Approximate values from a learned model:

We ran ML-r2SCAN with hybrid band edges on a-BNbO₄/Si₃Ge (remark: a learned potential made the glass; this method failed a lab check) and found that its electron injection barrier is 0.7 eV.
When a-HfO₁.₂₂N₀.₅₂/Si is calculated with ML-r2SCAN with hybrid band edges (remark: a learned potential made the glass; this method failed a lab check), the electron injection barrier is 1.0 eV.
When a-Hf₀.₆Zr₀.₄O₂/single-layer WSe₂ is calculated with ML-r2SCAN with hybrid band edges (remark: a learned potential made the glass; this method failed a lab check), the electron injection barrier is 1.3 eV.
We ran ML-r2SCAN with hybrid band edges on amorphous Hf0.6Ho0.4O1.8 on monolayer WSe2 (remark: a learned potential made the glass; this method failed a lab check; 4f levels left out) and found that its electron injection barrier is 2.1 eV.
We ran ML-r2SCAN with hybrid band edges on a-Be₀.₆Sr₀.₄O/GaN (remark: a learned potential made the glass; this method failed a lab check) and found that its electron injection barrier is 1.8 eV.
When a-La₀.₇Si₀.₃O₁.₆₅/single-layer MoTe₂ is calculated with ML-r2SCAN with hybrid band edges (remark: a learned potential made the glass; this method failed a lab check), the electron injection barrier is 3.1 eV.
We ran ML-r2SCAN with hybrid band edges on a-Y₀.₆Hf₀.₄O₁.₇/4H-SiC (remark: a learned potential made the glass; this method failed a lab check) and found that its electron injection barrier is 0.4 eV.
When a-Sn₀.₆Sr₀.₄O₁.₆/InP is calculated with ML-r2SCAN with hybrid band edges (remark: a learned potential made the glass; this method failed a lab check), the electron injection barrier is 0.3 eV.
When a-Dy₀.₇Ga₀.₃O₀.₉₁N₀.₃₉/single-layer WS₂ is calculated with ML-r2SCAN with hybrid band edges (remark: a learned potential made the glass; this method failed a lab check; 4f levels left out), the electron injection barrier is 2.1 eV.
When a-Ta₀.₇Ca₀.₃O₂.₀₅/InGaAs₂ is calculated with ML-r2SCAN with hybrid band edges (remark: a learned potential made the glass; this method failed a lab check), the electron injection barrier is 2.5 eV.
We ran ML-r2SCAN with hybrid band edges on a-Sc₀.₉Sn₀.₁O₁.₅₅/Si (remark: a learned potential made the glass; this method failed a lab check) and found that its electron injection barrier is 1.4 eV.
We ran ML-r2SCAN with hybrid band edges on amorphous Ca2P2O7 on monolayer MoSe2 (remark: a learned potential made the glass; this method failed a lab check) and found that its electron injection barrier is 3.2 eV.
We ran ML-r2SCAN with hybrid band edges on a-NdYO₃/GaN (remark: a learned potential made the glass; this method failed a lab check; 4f levels left out) and found that its electron injection barrier is 1.4 eV.
When a-Si₀.₆Ba₀.₄O₁.₇/GaN is calculated with ML-r2SCAN with hybrid band edges (remark: a learned potential made the glass; this method failed a lab check), the electron injection barrier is 2.7 eV.
We ran ML-r2SCAN with hybrid band edges on a-Pr₂O₃/Ge (remark: a learned potential made the glass; this method failed a lab check; 4f levels left out) and found that its electron injection barrier is 2.5 eV.
When a-Ge₀.₉Cd₀.₁O₁.₉/single-layer MoS₂ is calculated with ML-r2SCAN with hybrid band edges (remark: a learned potential made the glass; this method failed a lab check), the electron injection barrier is 0.4 eV.
When a-Nb₀.₇Si₀.₃O₁.₄₃N₀.₆₁/InSb is calculated with ML-r2SCAN with hybrid band edges (remark: a learned potential made the glass; this method failed a lab check), the electron injection barrier is 1.7 eV.
We ran ML-r2SCAN with hybrid band edges on a-Al₀.₅Zr₀.₅O₁.₂₇N₀.₃₂/GaN (remark: a learned potential made the glass; this method failed a lab check) and found that its electron injection barrier is 1.4 eV.
When a-Ti₀.₉Nb₀.₁O₁.₂₅N₀.₅₃/single-layer WSe₂ is calculated with ML-r2SCAN with hybrid band edges (remark: a learned potential made the glass; this method failed a lab check), the electron injection barrier is -0.4 eV.
When a-Si₀.₇Zn₀.₃O₁.₇/GaN is calculated with ML-r2SCAN with hybrid band edges (remark: a learned potential made the glass; this method failed a lab check), the electron injection barrier is 2.6 eV.
When amorphous Zr0.9Mg0.1O1.9 on AlGaAs2 is calculated with ML-r2SCAN with hybrid band edges (remark: a learned potential made the glass; this method failed a lab check), the electron injection barrier is 0.9 eV.
When a-Sc₀.₈Zr₀.₂O₁.₃₇P₀.₁₅/GaN is calculated with ML-r2SCAN with hybrid band edges (remark: a learned potential made the glass; this method failed a lab check), the electron injection barrier is 1.7 eV.
We ran ML-r2SCAN with hybrid band edges on amorphous Er0.9Ge0.1O1.13N0.28 on GaN (remark: a learned potential made the glass; this method failed a lab check; 4f levels left out) and found that its electron injection barrier is 1.1 eV.
When amorphous Nb0.6Hf0.4O2.3 on monolayer MoSe2 is calculated with ML-r2SCAN with hybrid band edges (remark: a learned potential made the glass; this method failed a lab check), the electron injection barrier is 0.4 eV.
We ran ML-r2SCAN with hybrid band edges on a-Ga₀.₇Al₀.₃O₀.₉₁N₀.₃₉/InGaAs₂ (remark: a learned potential made the glass; this method failed a lab check) and found that its electron injection barrier is 1.1 eV.
We ran ML-r2SCAN with hybrid band edges on a-Ga₀.₆Be₀.₄O₀.₇₉N₀.₃₄/single-layer WSe₂ (remark: a learned potential made the glass; this method failed a lab check) and found that its electron injection barrier is 0.4 eV.
We ran ML-r2SCAN with hybrid band edges on amorphous Sc0.6Sn0.4O1.7 on GaAs (remark: a learned potential made the glass; this method failed a lab check) and found that its electron injection barrier is 0.5 eV.
We ran ML-r2SCAN with hybrid band edges on amorphous Ca0.6Si0.4O1.4 on 4H-SiC (remark: a learned potential made the glass; this method failed a lab check) and found that its electron injection barrier is 1.0 eV.
We ran ML-r2SCAN with hybrid band edges on a-Pr₀.₈Nd₀.₂O₁.₉/4H-SiC (remark: a learned potential made the glass; this method failed a lab check; 4f levels left out) and found that its electron injection barrier is 0.0 eV.
When amorphous Al0.9Rh0.1O0.91N0.39 on monolayer WS2 is calculated with ML-r2SCAN with hybrid band edges (remark: a learned potential made the glass; this method failed a lab check), the electron injection barrier is 1.4 eV.
We ran ML-r2SCAN with hybrid band edges on a-Zr₀.₉Er₀.₁O₁.₉₅/GaN (remark: a learned potential made the glass; this method failed a lab check; 4f levels left out) and found that its electron injection barrier is 1.3 eV.
When a-Sr₀.₆Si₀.₄O₁.₄/single-layer WS₂ is calculated with ML-r2SCAN with hybrid band edges (remark: a learned potential made the glass; this method failed a lab check), the electron injection barrier is 3.3 eV.